Estimated by a model fitted to DFT

| crystal | theory | remark | result |
|---|---|---|---|
| cubic NaCl (110) with an orthorhombic Ru5Si3 (110) overlayer | ML-r²SCAN+rVV10 | this method failed a lab check: work of separation | separation work 1 J/m^2 |
| Pm-3m ScAl3(111) on P6322 BaAl2O4(0001) | ML-r²SCAN+rVV10 | this method failed a lab check: work of separation | separation work 1.61 J/m^2 |
| cubic CaS (100) with a MgCu2-type YNi2 (100) overlayer | ML-r²SCAN+rVV10 | this method failed a lab check: work of separation | separation work 1.09 J/m^2 |
| cubic Fe (100) with an antifluorite Ir2P (111) overlayer | ML-r²SCAN+rVV10 | - | separation work 3.73 J/m^2 |
| cubic SrMg (111) with a hexagonal SrAg5 (0001) overlayer | ML-r²SCAN+rVV10 | - | separation work 1.87 J/m^2 |
| orthorhombic BaCeO3 (001) with a monoclinic SrBi2O4 (100) overlayer | ML-r²SCAN+rVV10 | - | separation work 0.52 J/m^2 |
| hexagonal Nb2GaC (10-10) with a tetragonal WSi2 (001) overlayer | ML-r²SCAN+rVV10 | - | separation work 2.54 J/m^2 |
| hexagonal MoSe2 (0001) with a hexagonal NbSe2 (0001) overlayer | ML-r²SCAN+rVV10 | this method failed a lab check: work of separation | separation work 0.41 J/m^2 |
| Pm-3m MgAg(111) on I4/mmm Ca4As2O(101) | ML-r²SCAN+rVV10 | this method failed a lab check: work of separation | separation work 1.33 J/m^2 |
| cubic ZrRh3 (100) with a monoclinic CuAl (001) overlayer | ML-r²SCAN+rVV10 | - | separation work 5.49 J/m^2 |
| Li(110) on TiSi2(010) (C54 structure) | ML-r²SCAN+rVV10 | this method has passed no lab check, and failed one on pairs that react | ideal work of separation (W_sep) 1.84 J/m^2 |
| body-centered cubic Nb (100) with a tetragonal V8N (100) overlayer | ML-r²SCAN+rVV10 | - | separation work 4.48 J/m^2 |